{"formula": "Er₃Zn₃Cd₅W", "sg": "Pm, no. 6", "xc": "ML-DFT-r2SCAN", "density of states at the Fermi energy including spin-orbit interaction [per eV per atom]": 0.448}
{"formula": "CdAl₂GeAs₄", "sg": "I4̄, no. 82", "xc": "ML-r2SCAN+rVV10", "Young's modulus [GPa]": 96}
{"formula": "Mg₄Pt₇", "sg": "C2/m, no. 12", "xc": "ML-DFT-r2SCAN", "Im ε_inter at ħω = 0.75 eV": 62}
{"formula": "Rb₄Br₃F", "sg": "Pmn2₁, no. 31", "xc": "ML-r2SCAN shifted to the HSE06 gap", "theoretical maximum power conversion efficiency of a 0.5 μm thick solar cell from direct absorption [%]": 0.0}
{"formula": "Co₂Ni₃Sb", "sg": "P6₃/m, no. 176", "xc": "ML-DFT-r2SCAN", "reflectivity at the dip wavelength [%]": 50.8}
{"formula": "yttrium(III) fluoride (YF₃)", "sg": "Pnma, no. 62", "xc": "ML-DFT-r2SCAN", "∂Eg/∂p [meV/GPa]": 44}
{"formula": "V₅WMo₆", "sg": "Immm, no. 71", "xc": "ML-DFT-r2SCAN", "Im ε_inter at ħω = 3 eV": 22.9}
{"formula": "KTl₂O(OH)", "sg": "I4mm, no. 107", "xc": "ML-DFT-HSE06", "estimated band gap in the presence of spin-orbit coupling [eV]": 1.84}
{"formula": "Zr₃V₂", "sg": "P4/mbm, no. 127", "xc": "ML-DFT-r2SCAN", "best-axis ρλ [×10⁻¹⁶ Ω m²]": 17.5}
{"formula": "SbS₂", "sg": "Pna2₁, no. 33", "xc": "ML-r2SCAN shifted to the HSE06 gap", "νd": 6.12}
{"formula": "Ga₂TiFe₂Pd₂As₄", "sg": "Pm, no. 6", "xc": "ML-DFT-r2SCAN", "ΔEf with SOC [eV per atom]": -0.33}
{"formula": "Sn₂Te₃S₈", "sg": "C2/c, no. 15", "xc": "ML-r2SCAN with spin–orbit coupling", "SOC-corrected r2SCAN band gap [eV]": 0.78}
{"formula": "CaSeS₃", "sg": "P2₁/c, no. 14", "xc": "ML-DFT-r2SCAN", "electron-polaron binding energy Eb [meV]": 49}
{"formula": "InMoSi", "sg": "P6̄2m, no. 189", "xc": "ML-DFT-r2SCAN", "best-axis ρλ [×10⁻¹⁶ Ω m²]": 17.8}
{"formula": "BaLiSb3", "sg": "Cmcm", "xc": "ML-r2SCAN+rVV10", "average interband ε₂ between 800 and 2500 nm": 16.9}
{"formula": "C₄H₈CuO₇", "sg": "P1̄, no. 2", "xc": "ML-r2SCAN+U+rVV10", "estimated dE_g/d ln V [eV]": 0.29}